* SnP2O6 (stannous metaphosphate) (P2_1/c, no. 14): ML-r²SCAN static εr 8.7
* RbGeSbO5 (Pna21), (210) surface, from the bulk band edges: ML-r²SCAN IP 7.23 eV
* amorphous silicon boron barium oxide (B/(Si+B+Ba) = 0.41, Ba/(Si+B+Ba) = 0.06): ML-r²SCAN (remark: a learned potential made the glass) low-frequency dielectric constant 4.44
* Zr4TiGe2Sb5Ir3 (P4/nmm, no. 129): ML-r²SCAN E_f -0.72 eV atom⁻¹